Surrogate-model predictions

| Compound | Space group | System | Theory | Remark | Transition level ε(+2/0) measured from the VBM [eV] |
|---|---|---|---|---|---|
| hafnium oxide (HfO2) | Pca21 | silicon–iron defect pair (Si_O–Fe_Hf) | surrogate HSE06 | shallow levels aren't counted | 3.21 |